{"formula": "amorphous Si93C7 at 2.458 g/cm³", "xc": "ML-r2SCAN+rVV10", "remark": "a learned potential made the glass", "formation energy [eV/atom]": 0.27}
{"formula": "tantalum barium indium oxynitride glass (Ba/(Ta+Ba+In) = 0.33, In/(Ta+Ba+In) = 0.08, N/(N+O) = 0.5)", "xc": "ML-r2SCAN+rVV10", "remark": "a learned potential made the glass", "formation energy [eV/atom]": -2.14}
{"formula": "Al0.39La0.34Y0.15Ti0.12O1.56 glass", "xc": "ML-r2SCAN+rVV10", "remark": "a learned potential made the glass", "formation energy [eV/atom]": -3.54}
{"formula": "amorphous N51Fe22B18Ta9", "xc": "ML-DFT-r2SCAN", "remark": "a learned potential made the glass", "formation energy [eV/atom]": -0.55}
{"formula": "Ti0.36Zr0.22F0.42 glass (1.384 g/cc)", "xc": "ML-r2SCAN+rVV10", "remark": "a learned potential made the glass", "formation energy [eV/atom]": -1.52}
{"formula": "Ta0.79Zn0.12B0.09O2.23 glass", "xc": "ML-r2SCAN+rVV10", "remark": "a learned potential made the glass", "formation energy [eV/atom]": -2.88}
{"formula": "amorphous Al46Hf33La21 oxide", "xc": "ML-r2SCAN+rVV10", "remark": "a learned potential made the glass", "formation energy [eV/atom]": -3.54}
{"formula": "Sn0.75Mg0.25O1.75 glass", "xc": "ML-r2SCAN+rVV10", "remark": "a learned potential made the glass", "formation energy [eV/atom]": -1.98}
{"formula": "amorphous Bi81B19 oxide", "xc": "ML-r2SCAN+rVV10", "remark": "a learned potential made the glass", "formation energy [eV/atom]": -1.52}
{"formula": "Hf0.93W0.07O2.07 glass", "xc": "ML-r2SCAN+rVV10", "remark": "a learned potential made the glass", "formation energy [eV/atom]": -3.58}
{"formula": "In0.5Sn0.38Ta0.12O1.81 glass", "xc": "ML-r2SCAN+rVV10", "remark": "a learned potential made the glass", "formation energy [eV/atom]": -1.96}
{"formula": "amorphous Si64Y36 oxynitride with 32% N", "xc": "ML-r2SCAN+rVV10", "remark": "a learned potential made the glass", "formation energy [eV/atom]": -2.66}
{"formula": "Zn0.42Al0.31P0.27O1.56 glass", "xc": "ML-r2SCAN+rVV10", "remark": "a learned potential made the glass", "formation energy [eV/atom]": -2.47}
{"formula": "Ta0.69Zn0.31O2.035 glass", "xc": "ML-r2SCAN+rVV10", "remark": "a learned potential made the glass", "formation energy [eV/atom]": -2.74}
{"formula": "Al0.79Zr0.1Si0.06Li0.05O1.53 glass", "xc": "ML-r2SCAN+rVV10", "remark": "a learned potential made the glass", "formation energy [eV/atom]": -3.23}
{"formula": "amorphous Si32Sr28Al28Ti12 oxynitride with 11% N", "xc": "ML-r2SCAN+rVV10", "remark": "a learned potential made the glass", "formation energy [eV/atom]": -3.00}